Estimates for ideal, clean interfaces

According to ML-r2SCAN+rVV10, cubic MgPd(111) on a cubic Nb3Sn(111) substrate has a work of separation per unit area of 3.7 J m⁻².